1. a-Te-Se-Ga (15 at.% Se and 9 at.% Ga, balance Te): ML-r2SCAN with HSE06's shift (remark: a learned potential made the glass; this method failed a lab check) estimated Tauc gap 0.60 eV
2. (20-3)-oriented CuHgSiAsS2 surface in C2/m: ML-r2SCAN meta-GGA surface energy 0.28 J/m2
3. CsPbCuS2 in P2/c, Cs_{Pb}: ML-HSE06 hybrid DFT (remark: further charges may be stable) transition level above valence band (+1/0) 0.14 eV
4. AuAsO4 in C2/c, S_{O}: ML-HSE06 hybrid DFT (remark: further charges may be stable) transition level above valence band (+1/0) 0.64 eV
5. ScAl3NiO9 in P21/c, nickel vacancy migration, ion charge: 2, path: the easiest: ML-r2SCAN+U on a learned potential's paths migration barrier 2.86 eV
6. PtS2 monolayer on a Mo (111) electrode: ML-r2SCAN+rVV10 with HSE06 band edges (remark: this method failed a lab check) electron barrier 1.74 eV
7. h-BN monolayer on a NiAl (110) electrode: ML-r2SCAN+rVV10 with HSE06 band edges (remark: this method failed a lab check) electron barrier 3.43 eV
8. ScPt2 in Immm, (101) surface: ML-RPBE adsorption energy of H by RPBE -0.38 eV
9. Sr2CrO3F in P4/nmm: ML-r2SCAN+U bulk modulus 114 GPa
10. C16H38Cl2CoN6O8 in P-1: ML-HSE06 hybrid DFT estimated band gap 4.35 eV
11. a-SiTiTaON (25.1 at.% Si, 8.2 at.% Ti, 2.5 at.% Ta, 46.9 at.% O and 17.3 at.% N): an ML model of a learned potential density 3.19 g/cm³
12. palmierite-type Ba3P2O8 (0001) on a hexagonal GaN (11-20) substrate, lattice match 2: ML-r2SCAN+rVV10 (remark: this method failed a lab check) work of separation 0.60 J/m²
13. Hf2AlInCoB2 in Cmcm, neutral Al vacancy, Al-rich: ML-r2SCAN meta-GGA defect formation energy 2.00 eV
14. GeS2 in P42/nmc: ML-r2SCAN meta-GGA electronic permittivity by r2SCAN 5.75
15. amorphous Sr27Te73: ML-r2SCAN+D3 (remark: a learned potential made the glass) formation energy -0.68 eV/atom
16. amorphous P77Mg23 oxide: ML-r2SCAN+rVV10 (remark: a learned potential made the glass) formation energy -2.48 eV/atom